Surrogate-model predictions

{"compound": "monoclinic hafnia", "space_group": "P2_1/c", "system": "Br-Lu pair (Br_O–Lu_Hf)", "method": "ML-estimated DFT-HSE06", "binding energy Eb for Br_O^+1 + Lu_Hf^-1 -> (Br_O–Lu_Hf)^0 (energy released on pairing) [eV]": 0.48}
{"compound": "wurtzite gallium nitride", "space_group": "P6_3mc", "system": "P-Si pair (P_N–Si_N)", "method": "ML-DFT-HSE06", "binding energy Eb for P_N^0 + Si_N^+1 -> (P_N–Si_N)^+1 (energy released on pairing) [eV]": 0.84}